Estimates, from a fitted model

Columns: ML-estimated elastic constant C11 [GPa]; ML-estimated Debye temperature [K]; ML-estimated ΔH_f [eV/atom]; ML-estimated Young's modulus [GPa]; ML-estimated thermal conductivity [W/(cm K)]
gallium nickel arsenide GaNiAs, 164, 292, -0.40, 110, 0.186
RbNiCl2.7F0.3, 43.4, 212, -1.63, 31, 0.0106
TiGeO4, 350, 675, -2.60, 260, 0.0497
Ge3O7, 177, 563, -1.85, 180, 0.294
Pb3MgTa2O9, 165, 327, -2.37, 150, 0.0146
cerium gallium telluride Ce0.9Ga0.1Te1.85, 95, 197, -1.47, 65, 0.0081
strontium niobium iron oxide Sr3Nb2FeO9, 245, 458, -3.00, 170, 0.0181
manganese germanide Mn3Ge13, 163, 383, -0.02, 150, 0.110
TiGe, 228, 473, -0.68, 200, 0.078
Fe0.2Co0.8 intermetallic, 229, 433, -0.04, 200, 0.96
EuIF, 70, 179, -3.08, 44, 0.0135
K3LaCl6, 33.7, 195, -2.43, 21, 0.0104
Sb3Ru2, 211, 308, -0.21, 170, 0.054
silver palladium fluoride Ag2PdF6, 54, 193, -1.32, 30, 0.0115
Fe0.17Ni0.83 intermetallic, 248, 453, -0.08, 220, 1.06
Ti0.51V0.49 intermetallic, 149, 270, -0.02, 80, 0.194